Values estimated by a neural network for materials that may not exist

crystal, symmetry, case, method, remark, result
monoclinic Cs3AsTeSeS2, "P21/c, #14", (001)-oriented surface, ML-DFT (r2SCAN), -, γ_surf 0.14 J/m^2
RbBaNdGe3O9, P212121, -, ML-hybrid DFT (HSE06), 4f levels left out, estimated electronic band gap 5.46 eV
Be(0001) on LaScO3(001) (orthorhombic perovskite structure), -, -, ML-r2SCAN+rVV10, this method failed a lab check, separation work 1.50 J/m^2
Sc3AlN4, Cm, (201) surface, ML-r2SCAN+rVV10, -, γ_surf 1.85 J/m^2
tetragonal CuO2PN4, "I-4, #82", (120)-oriented surface, ML-r2SCAN+rVV10, -, γ_surf 0.82 J/m^2
Nb(110)/Li2O(111) stack, -, -, ML-r2SCAN+rVV10 with HSE06 band edges, -, Φ_Bn 3.93 eV
1L-antimonene/Ru(10-10), -, -, ML-r2SCAN+rVV10, -, work of separation without relaxation 3.65 J/m^2
tetragonal Li5N, "P42/mnm, #136", -, ML-DFT (r2SCAN), -, estimated electronic band gap 0.00 eV
orthorhombic MnFeGeO4, "Pnma, #62", -, "ML-r2SCAN+U, with HSE06's ε∞", -, static dielectric constant 10.8
trigonal Sc2S, "P31m, #157", -, ML-r2SCAN+rVV10, without LO-TO splitting, top zone-centre optical mode 333 1/cm
BeSi3 on amorphous HfSiO4, -, -, ML-DFT (r2SCAN), a learned potential made the glass, ideal work of separation with unrelaxed surfaces 1.68 J/m^2
monoclinic Sr3MgCo8O16, "Pm, #6", (302)-oriented surface, ML-DFT (r2SCAN), -, γ_surf 1.39 J/m^2